Estimates, from a fitted model

Columns: ML-estimated fundamental gap [eV]; ML-estimated volume per atom [Å³]
CsY0.98Bi0.02ZnSe3 | 2.4 30
Ag0.6Rb0.4FeS2O8 | 2.2 13.2
K1.7Rb0.3PtCl6 | 2.0 26
Sr2.85Ba0.15AlSb3 | 0.9 34
Lu0.35Yb0.65VO4 | 3.7 12.9
Rb2TiAg2Se4 | 1.9 28
SrSiS3 | 4.0 24
NaCuP | 1.0 18.0
RbAlS2 | 4.6 27
Li1.8Ag0.2ZnGeSe4 | 2.1 23
K2Sn5Hg3Pt6Se26 | 1.2 26
B6Ga0.7P0.3 | 2.3 8.8
Pnma K0.25Rb0.75SrPS4 | 3.8 27
Mn7FeO12 | 1.6 10.3
CaZnGe0.92Si0.08Se4 | 2.4 25
AlP0.94V0.06O4 | 5.2 13.3